Machine-learning estimates, not calculations

We ran ML-HSE06 on the Hf_{Zn}–Hᵢ complex in zinc-blende ZnS (space group F4̄3m, #216) and found that its pairing energy for Hf_{Zn}⁺ + Hᵢ⁻ -> (Hf_{Zn}–Hᵢ)⁰ (positive = bound) is 1.16 eV.

When C on O's site next to Sr on La's site in hexagonal La2O3 (space group P-3m1) is calculated with estimated HSE06, the pairing energy for C_{O}⁶⁺ + Sr_{La}⁻ -> (C_{O}–Sr_{La})⁵⁺ (positive = bound) is 1.2 eV.

When the I_{O}–La_{Hf} complex in polar orthorhombic hafnia (space group Pca2₁, #29) is calculated with ML-HSE06, the pairing energy for I_{O}³⁺ + La_{Hf}⁺ -> (I_{O}–La_{Hf})⁴⁺ (positive = bound) is 1.22 eV.

When Zn on Ga's site next to interstitial Cr in wurtzite GaN (space group P63mc) is calculated with ML-estimated HSE06, the pairing energy for Zn_{Ga}⁻ + Crᵢ²⁺ -> (Zn_{Ga}–Crᵢ)⁺ (positive = bound) is 1.6 eV.